(001) Ti$_{3}$Au$_{2}$Ga surface (space group P4/mmm) by ML-RPBE -> energy of adsorption of OH (GGA-RPBE) -1.30 eV
Sr7CaRh2O12 (space group R32) by ML-DFT (r2SCAN) -> average electron effective mass 7.7 m₀
amorphous 88.3SiO$_{2}$-7.3La$_{2}$O$_{3}$-4.5Al$_{2}$O$_{3}$ (mol%) by ML-r2SCAN+rVV10 (remark: a learned potential made the glass) -> formation energy per atom (E$_{form}$) -3.10 eV/atom
CoTe$_{3}$ (space group R-3) by ML-r2SCAN+D4 -> estimated bandgap 0.00 eV
LaMgAgGe$_{2}$ (space group I-4m2) by ML-DFT (r2SCAN) -> estimated bandgap 0.00 eV
MgV$_{4}$O$_{10}$ (space group Amm2) by ML-r2SCAN+U and HSE06 -> low-frequency dielectric constant 9.2
MgB$_{9}$N (space group R-3m), carbon atom occupying a nitrogen lattice site by ML-hybrid DFT (HSE06) (remark: further charges may be stable) -> (+1/0) donor level above the valence band 0.25 eV
NaF(100) grown on Cs$_{2}$HgO$_{2}$(001) by ML-r2SCAN+rVV10 (remark: this method failed a lab check) -> work per unit area to separate the interface into two free surfaces 0.22 J/m²
Pt(111) grown on CaF$_{2}$(111) by ML-r2SCAN+rVV10 (remark: this method failed a lab check) -> work per unit area to separate the interface into two free surfaces 0.54 J/m²
(001) SrNi$_{4}$O$_{8}$ surface (space group P-1) by ML-r2SCAN+U+rVV10 -> surface formation energy 1.01 J/m²
Ba$_{2}$MnF$_{7}$ (space group Cc) by ML-r2SCAN+U -> average electron effective mass 18.5 m₀
Pd(110) grown on Ba$_{2}$HfS$_{4}$(001) by ML-r2SCAN+rVV10 (remark: this method failed a lab check) -> work per unit area to separate the interface into two free surfaces 1.74 J/m²
a-La$_{40}$B$_{51}$H$_{9}$ (mass density 2.071 g cm⁻³) by ML-DFT (r2SCAN) (remark: a learned potential made the glass) -> dielectric constant κ (static) 16.9
Pt3Sn(111) on LiTaO3(10−10) (lithium niobate structure) by ML-r2SCAN+rVV10 (remark: this method failed a lab check) -> reversible work per unit area to separate the interface into two free surfaces 1.02 J/m²
LaTa$_{2}$Nb$_{12}$Sn$_{15}$ (space group Ibam) by ML-DFT (r2SCAN) -> intrinsic resistivity at 300 K 157 micro-ohm cm
(100) RhSi surface (space group P2$_{1}$3) by an ML model of the study of adsorption in HSE06+D4 (starting from r2SCAN's structures) -> energy of adsorption of fluorine from D4-corrected HSE06 -0.92 eV